# Output of a DFT surrogate (not simulated directly)

| crystal | symmetry | method | result |
|---|---|---|---|
| film of LaCuO₃(112̄0) on Ti₂AlC(0001) | - | ML-r2SCAN+rVV10 | contact potential 1.2 eV |
| tetragonal ScZnFeNi₅Os₂ | I4/mmm, tetragonal | ML-DFT-r2SCAN | formation enthalpy with spin-orbit coupling -0.2 eV per atom |
| rhombohedral Nd₄Si₃S₁₂ | R3c, rhombohedral | ML-DFT-r2SCAN | Frohlich coupling strength for holes 3.0 |
| MgTa6Zn2Cu3O21 | P21/c | ML-r2SCAN shifted to the HSE06 gap | Δn(589 nm) 0.09 |
| trigonal SmCr₂Ni₃P₂O₁₃ | P3m1, trigonal | ML-r2SCAN+U and HSE06 | ionic dielectric constant 7 |
| FrKTe | Pnma | ML-r2SCAN+rVV10 and r2SCAN | integrated IR intensity (strongest peak) 53 km/mol |
| AtRe3Se4Cl2 | P-1 | ML-r2SCAN+rVV10 | energy offset of the second conduction band from the first 0.2 eV |
| monoclinic Ca₂Zn₄Sn₃Ge | Cm, monoclinic | ML-DFT-r2SCAN | reflectivity at 450 nm 61 % |